Estimates for ideal, clean interfaces

[ML-predicted r2SCAN+rVV10] Fm-3m Au(100) on F-43m AlAs(110) (remark: this method failed a lab check: work of separation): work of interfacial separation = 1.5 J m⁻²
[ML-predicted r2SCAN+rVV10] Ge₂ON₂(110) covered by NbP(001) (remark: this method failed a lab check: work of separation): work of interfacial separation = 3.1 J m⁻²
[ML-predicted r2SCAN+rVV10] ZnGa₂O₄(100) covered by LuS(100) (remark: this method failed a lab check: work of separation): work of interfacial separation = 2.8 J m⁻²
[ML-predicted r2SCAN+rVV10] fcc Co(100) covered by SrTl(100): work of interfacial separation = 2.3 J m⁻²
[ML-predicted r2SCAN+rVV10] TaN(101̄1) (P6̄2m) covered by Er(0001): work of interfacial separation = 3.7 J m⁻²
[ML-predicted r2SCAN+rVV10] rock salt-structured KBr(001) covered by Cr(110) (remark: this method failed a lab check: a work of adhesion's change between two substrates): work of separation (WoS) = 0.3 J m⁻²
[ML-predicted r2SCAN+rVV10] SrAg₅(112̄1) covered by YMg(110): work of interfacial separation = 1.9 J m⁻²
[ML-predicted r2SCAN+rVV10] Pm-3m FeCo(110) on P213 RhSi(110): work of interfacial separation = 3.8 J m⁻²
[ML-predicted r2SCAN+rVV10] Pm-3m HfRu(100) on P-421m AgYTe2(001) (remark: this method failed a lab check: work of separation): work of interfacial separation = 2.2 J m⁻²
[ML-predicted r2SCAN+rVV10] Nb-terminated 211 MAX-structured Nb₂AlC(0001) covered by K(110) (remark: this method has passed no lab check, and failed one on pairs that react): work of separation (WoS) = 1 J m⁻²
[ML-predicted r2SCAN+rVV10] HfS₂(0001) covered by Be(101̄0) (remark: this method failed a lab check: work of separation): work of interfacial separation = 0.5 J m⁻²
[ML-predicted r2SCAN+rVV10] TiNiSn(100) covered by Li₃NbO₄(100): work of interfacial separation = 0.9 J m⁻²
[ML-predicted r2SCAN+rVV10] K(110) covered by CoB(001): work of interfacial separation = 1.4 J m⁻²
[ML-predicted r2SCAN+rVV10] Sr(111) on WSi2(110) (molybdenum disilicide structure) (remark: this method has passed no lab check, and failed one on pairs that react): work of separation (WoS) = 1.8 J m⁻²
[ML-predicted r2SCAN+rVV10] VIr₃(100) covered by cubic La(111): work of interfacial separation = 4.2 J m⁻²
[ML-predicted r2SCAN+rVV10] B-type pentoxide-structured Nb₂O₅(110) covered by Cu(001) (remark: this method failed a lab check: a work of adhesion's change between two substrates): work of separation (WoS) = 1.1 J m⁻²